Machine-learning estimates, not calculations

* P42/mnm IrO2(100) on P42/mnm RuO2(110): ML-predicted r2SCAN+rVV10 work of interfacial separation 1.3 J/m^2
* monoclinic BiVO4(010) grown on orthorhombic K2S3(010): ML-predicted r2SCAN+rVV10 work of interfacial separation 0.6 J/m^2
* bcc Na(100) grown on α-V3S(110): ML-predicted r2SCAN+rVV10 work of interfacial separation 1 J/m^2
* tetragonal TiAl(001) grown on cubic RuS2(100): ML-predicted r2SCAN+rVV10 (remark: this method failed a lab check: work of separation) work of interfacial separation 4.6 J/m^2
* Pa-3 MgTe2(100) on Pnma BaBr2(100): ML-predicted r2SCAN+rVV10 work of interfacial separation 0.5 J/m^2
* tetragonal V8N(110) grown on B2 TiRe(100): ML-predicted r2SCAN+rVV10 work of interfacial separation 7.1 J/m^2
* tetragonal MoSi2(110) grown on trigonal ZrSe2(0001): ML-predicted r2SCAN+rVV10 (remark: this method failed a lab check: work of separation) work of interfacial separation 0.8 J/m^2
* Cu(001) on MoO3(100) (molybdite structure): ML-predicted r2SCAN+rVV10 (remark: this method failed a lab check: a work of adhesion's change between two substrates) work of separation (WoS) 1.1 J/m^2
* cubic CdS(110) grown on orthorhombic SrZrO3(001): ML-predicted r2SCAN+rVV10 work of interfacial separation 1.1 J/m^2
* hexagonal Hf3Al3C5(0001) grown on orthorhombic Pd3Te2(021): ML-predicted r2SCAN+rVV10 work of interfacial separation 2.8 J/m^2
* orthorhombic Cr3C2(001) grown on tetragonal Li2CN2(101): ML-predicted r2SCAN+rVV10 (remark: this method failed a lab check: work of separation) work of interfacial separation 0.7 J/m^2
* Pm-3m ScPt(111) on P3121 GaPO4(0001): ML-predicted r2SCAN+rVV10 (remark: this method failed a lab check: work of separation) work of interfacial separation 3.1 J/m^2
* orthorhombic PtGe2(010) grown on hexagonal PtSb(10-10): ML-predicted r2SCAN+rVV10 work of interfacial separation 1.3 J/m^2
* Fm-3m Co2MnGa(100) on Fm-3m Ag(110): ML-predicted r2SCAN+rVV10 work of interfacial separation 2.9 J/m^2
* R-3 Pd20Te7(01-12) on Fm-3m Pt(100): ML-predicted r2SCAN+rVV10 work of interfacial separation 3.1 J/m^2
* Pm-3m Mg3NF3(100) on Fm-3m KBr(100): ML-predicted r2SCAN+rVV10 work of interfacial separation 0.3 J/m^2